- CaCu6Sn4 in I4/mmm, tetragonal: ML-DFT (r2SCAN) reflectance (550 nm) 58 %
- La2ZrIn in P4/mmm, tetragonal: ML-DFT (r2SCAN) reflectance (550 nm) 61 %
- La2Cu6InGe in C2/m, monoclinic: ML-DFT (r2SCAN) reflectance (550 nm) 55 %
- Ni2AsS2 in P63/mmc, hexagonal: ML-r2SCAN+rVV10 reflectance (550 nm) 53 %
- Zn4Bi in R-3m, rhombohedral: ML-DFT (r2SCAN) reflectance (550 nm) 81 %
- PdP4 in P21/c, monoclinic: ML-DFT (r2SCAN) reflectance (550 nm) 34 %
- Ni2Zn2H in Cmce: ML-DFT (r2SCAN) reflectance (550 nm) 48 %
- Sn4Mg in R-3m, rhombohedral: ML-r2SCAN+rVV10 reflectance (550 nm) 69 %